Values estimated by a neural network for materials that may not exist (not calculations)

Crystal, Functional, Interface energy [J/m²]
Sm/InGaAs₂ (001) interface, ML-r²SCAN, -3.65
V/AlGaN₂ (0001) interface, ML-r²SCAN, -0.76
NbPd₃/Ga₂AsP (001) interface, ML-r²SCAN, 0.56
ScGa/AlAs (001) interface, ML-r²SCAN, -0.30
Be₄B/4H-SiC (0001̄) interface, ML-r²SCAN, 1.87
Lu5Si3 on AlN(000-1), ML-r²SCAN, 1.64
CaSi on AlGaAs2(001), ML-r²SCAN, -0.49
PtTe₂/Ge (111) interface, ML-r²SCAN, 0.40
Ti₅Si₃/ZnO (0001) interface, ML-r²SCAN, -2.02
α-FeSi₂/BAs (001) interface, ML-r²SCAN, 1.67
Ru on 6H-SiC(0001), ML-r²SCAN, 1.37
OsB2 on ZnS(001), ML-r²SCAN, 1.93
Y5Ge3 on CdSe(000-1), ML-r²SCAN, -1.66
Ti₃Ga/3C-SiC (110) interface, ML-r²SCAN, 1.15
V₃Pt/InAlP₂ (001) interface, ML-r²SCAN, 0.53
LaGe on c-BN(001), ML-r²SCAN, 2.93